{"formula": "AsSe3Te2Y6", "sg": "No. 12", "xc": "ML-r2SCAN+rVV10", "intensity reflection coefficient at 650 nm [%]": 48.6}
{"formula": "calcium thiosilicate", "sg": "No. 70", "xc": "ML-r2SCAN meta-GGA", "energy separation ΔE to the next valence band [eV]": 0.038}
{"formula": "CoSn3Ta2", "sg": "No. 194", "xc": "ML-r2SCAN meta-GGA", "Young's modulus (Y) [GPa]": 171}
{"formula": "Sr5Al2Ni6Sn15As4", "sg": "Pmm2", "xc": "ML-r2SCAN meta-GGA", "DOS at the Fermi level [per eV per atom]": 0.359}